amorphous Hf76B24 oxide / ML-r2SCAN+rVV10 (remark: a learned potential made the glass) / formation energy -3.48 eV/atom
amorphous AlAsSe (atomic ratio Al:As:Se = 15:33:52) / ML-r2SCAN+rVV10 (remark: a learned potential made the glass) / formation energy -0.31 eV/atom
amorphous Ta18.4W6.1Nb2.2Si1.1O72.1 / ML-r2SCAN+rVV10 (remark: a learned potential made the glass) / formation energy -2.81 eV/atom
amorphous Nb53Ti47 oxide / ML-r2SCAN+rVV10 (remark: a learned potential made the glass) / formation energy -3.04 eV/atom
amorphous WS (atomic ratio W:S = 26:74) / ML-r2SCAN+rVV10 (remark: a learned potential made the glass) / formation energy -0.51 eV/atom
amorphous AlN (atomic ratio Al:N = 68:32, density 2.971 g/cm³) / ML-r2SCAN+rVV10 (remark: a learned potential made the glass) / formation energy -0.65 eV/atom
amorphous Si72N28 at 2.488 g/cm³ / ML-r2SCAN+rVV10 (remark: a learned potential made the glass) / formation energy -0.32 eV/atom
amorphous La34.8Ga5.2O60 / ML-r2SCAN+rVV10 (remark: a learned potential made the glass) / formation energy -3.48 eV/atom
amorphous Ti20.9Ge10.5Bi2.4O66.3 / ML-r2SCAN+rVV10 (remark: a learned potential made the glass) / formation energy -2.68 eV/atom
amorphous MnMgP (atomic ratio Mn:Mg:P = 74:21:5) / ML-r2SCAN (remark: a learned potential made the glass) / formation energy 0.15 eV/atom
amorphous AgSiS (atomic ratio Ag:Si:S = 18:25:57) / ML-r2SCAN+rVV10 (remark: a learned potential made the glass) / formation energy -0.47 eV/atom
amorphous Si57Ca35Nb8 oxide / ML-r2SCAN+rVV10 (remark: a learned potential made the glass) / formation energy -3.12 eV/atom